Predictions of a model fitted to DFT for materials that may not exist.

Ru3Y3Zn8 [No. 71]; ML-DFT-HSE06; predicted electronic band gap 0.00 eV
Cd4Nb2O12TiZr [No. 2]; ML-r²SCAN, from the Fermi surface; ⟨ħω_p⟩ 1.81 eV
AlCrNiO4 [No. 74]; ML-r²SCAN+U; hole effective mass 3.09 m₀
hexagonal niobium diselenide (0001) contact on cubic calcium fluoride (111), coincidence cell 2; ML-r²SCAN+rVV10 with HSE06 band edges (remark: this method failed a lab check); Schottky barrier to the conduction band 5.43 eV
La2PbSi2 [No. 65]; ML-r²SCAN+rVV10; bulk elastic modulus 67 GPa
Ni2PdSn3Y3 [No. 189]; ML-DFT-r2SCAN; plasma energy ħω_p 2.96 eV
amorphous silicon lanthanum titanium oxynitride (Si0.49La0.45Ti0.06O0.944N0.554); ML-DFT-r2SCAN (remark: a learned potential made the glass); energy of formation per atom -2.59 eV/atom
GaN2Sc [No. 156], (11-20) slab; ML-DFT-r2SCAN; IP 4.63 eV
C6N4Sc9Ti7 [No. 107]; ML-DFT-r2SCAN; shear modulus G 111 GPa
AuCuLa2 [No. 26]; ML-DFT-r2SCAN; bulk elastic modulus 60 GPa
a-Sb0.43Te0.3Sn0.27; ML-r²SCAN+rVV10 (remark: a learned potential made the glass); Young's modulus 29.5 GPa
monolayer BiOCl on CoSi2(111); ML-r²SCAN+rVV10 with HSE06 band edges (remark: this method failed a lab check); Schottky barrier to the conduction band 0.24 eV
ZnSe0.3125Te0.6875–In0.1875Al0.8125As heterointerface, pseudomorphic on ZnSe0.3125Te0.6875(001); ML-HSE06 with spin–orbit coupling (remark: this method failed a lab check); valence band offset E_v(ZnSe0.3125Te0.6875) − E_v(In0.1875Al0.8125As) 0.09 eV
La4O7Se3Si2 [No. 141]; ML-DFT-r2SCAN; static dielectric constant 19.2
RuSe8Zn3 [No. 148], substitutional F impurity at the Se site (F_Se), in the growth that favours it most; ML-r²SCAN with HSE06 band edges (remark: further charges may be stable); formation energy (E_F = E_g/2) 1.16 eV
gallium arsenide–Al0.8125Ga0.1875As heterointerface, pseudomorphic on AlAs0.4375P0.5625(001); ML-HSE06 with spin–orbit coupling (remark: this method failed a lab check); valence band offset E_v(GaAs) − E_v(Al0.8125Ga0.1875As) 0.50 eV